Machine-learning estimates for known or invented materials (not first-principles results).

Al1 Au1 Te2 (Ibam), B replacing Al (B_Al) | ML-DD-RSH-CAM (remark: further charges may be stable) | transition level above valence band (0/-1) 1.6 eV
VIr₃(111) [Pm3̄m]/HfZrO₄(001) [P2₁] [ferroelectric hafnia (100)] interface | ML-r²SCAN+rVV10 (remark: this method failed a lab check) | work of separation 2.5 J/m²
iron-niobium-boron glass (73 at.% Fe, 4 at.% Nb and 23 at.% B) | ML-r²SCAN (remark: a learned potential made the glass) | formation energy 0.0 eV/atom
As3 Mo1 O12 Ti1 (Cc) | ML-HSE | estimated band gap 2.1 eV
Pd3 Pt1 (Pm3̄m), neutral vacant Pt site (Va_Pt), Pt-rich conditions | ML-r²SCAN | formation energy 1.2 eV
In1 Te1 Tl1 (P2₁/c) | ML-HSE | estimated band gap 0.2 eV
Li2 P2 Th1 (P3̄m1) | ML-r²SCAN and r²SCAN+rVV10 | static dielectric constant 19
amorphous (Nb₀.₆₂Ta₀.₃₈)₂O₅ | ML-r²SCAN with HSE06's shift (remark: a learned potential made the glass; this method failed a lab check) | estimated Tauc gap 4.2 eV
PbHfO₃/Sr₀.₅Pb₀.₅TiO₃ interface (substrate: Ba₀.₅Ca₀.₅TiO₃(001)) | an ML model of a dielectric-dependent hybrid + spin-orbit coupling (remark: this method failed a lab check) | electron barrier from the first layer into the second -0.2 eV
SrAgGe (P213), (100) surface | ML-r²SCAN+rVV10 | work function 3.3 eV
Nd2 O5 Sr1 Zn1(112) (I4/mcm) | ML-r²SCAN (remark: 4f levels left out) | ionization energy 5.1 eV
ScMnSi (P-62m), (30-31) surface | ML-r²SCAN | surface energy 1.7 J/m²
Fe8 Ir2 La5 Sn1 Sr1 (P4/mmm) | ML-r²SCAN | estimated band gap 0.0 eV
BaTiO3/NaTa0.5Sb0.5O3 on SrTiO3(001) | an ML model of a dielectric-dependent hybrid + spin-orbit coupling (remark: this method failed a lab check) | electron barrier from the first layer into the second 1.1 eV
largely disordered Au₃Ga–a-ZrO₂ interface, with 2 interfacial O atoms per nm² | ML-r²SCAN (remark: a learned potential made the glass) | unrelaxed work of separation 2.3 J/m²
CoZn₁₃ in contact with Si(110), with interfacial Sb | ML-r²SCAN with HSE06 band edges (remark: this method failed a lab check) | electron barrier 0.4 eV